Approximate values: calculated results with some random noise added.

The approximate r²SCAN+rVV10 work of interfacial separation for a cubic RuAl(110)/trigonal Si3N4(10-10) stack (remark: this method failed a lab check: work of separation) is 2.82 J/m2.
Evaluating the solute–vacancy pair binding energy (negative = repulsive) for vanadium migration by the vacancy mechanism in Au (Fm-3m, fcc, on Au's site, paired with a vacancy of Au) with approximate r²SCAN gives about 0.09 eV.
The entry for a cubic KMgF3(100)/hexagonal MoS2(0001) heterostructure records the approximate r²SCAN+rVV10 with HSE06 band edges CBM of KMgF3 relative to MoS2 as about 4.79 eV.
The approximate r²SCAN result for the E_m (3D) of the Y–vacancy pair moving on the Ga sublattice in zinc blende GaP (F-43m, No. 216, 3- charge state) is 2.61 eV.
We report the approximate HSE06 pairing energy for Fermi level at the host's own trapped hole's level (positive if bound) for the (Si_Ga + Si_Ga) complex in beta-Ga2O3 (C2/m, No. 12) as about -0.23 eV.
Approximate HSE06 predicts the charge-state transition level (0/-2) under the CBM for the (Al_Si + Al_Si) complex in hafnon (HfO4Si) to be about 6.43 eV.
For the pairing energy for Ti_Al[+1] + Zn_Al[-1] → (Ti_Al–Zn_Al)[0] (positive if bound) of the (Ti_Al + Zn_Al) complex in alpha-Al2O3, approximate r²SCAN yields 0.71 eV.
The approximate HSE06 migration barrier within the (0 0 1) plane for interstitial Cr diffusion in hexagonal BN (P63/mmc, No. 194, 1+ charge state, unpaired electrons: 5) is 0.09 eV.
The approximate HSE06 + SOC number for the CBM of In0.4375Al0.5625Sb relative to InAs0.375Sb0.625 of InSb0.625As0.375/Al0.5625In0.4375Sb grown on InAs0.375Sb0.625(110) (remark: a layer has next to no gap) is 1.00 eV.
Based on approximate r²SCAN+rVV10 with HSE06 band edges, the n-type Schottky barrier height for Au(111) on SrF2(110) (fluorite structure) is estimated at about 5.03 eV.
For the solute–vacancy pair binding energy (negative = repulsive) for Ru migration by the vacancy mechanism in Ir (Fm-3m, fcc, on Ir's site, paired with a vacancy of Ir), the approximate r²SCAN value is about -0.02 eV.
